A fitted model's guesses:

SrZr<sub>0.75</sub>Hf<sub>0.25</sub>O<sub>3</sub>/PbHfO<sub>3</sub> heterojunction, coherently strained to (001)-oriented CaSnO<sub>3</sub> by an ML model of a dielectric-dependent hybrid + SOC (remark: this method failed a lab check) => conduction band lineup (second layer measured from the first layer) -1.48 eV